Q: What does ML-r2SCAN+U give for V3MnO7 in P-1 (at a temperature of 300 K)?
A: The isotopically pure lattice thermal conductivity is 5 W/(m K).